{"formula": "AlSbP", "sg": "P-1", "xc": "ML-r2SCAN", "remark": "without LO-TO splitting", "top zone-centre optical mode [cm-1]": 451}
{"formula": "NiS5", "sg": "Cmmm", "xc": "ML-r2SCAN", "estimated band gap [eV]": 0.00}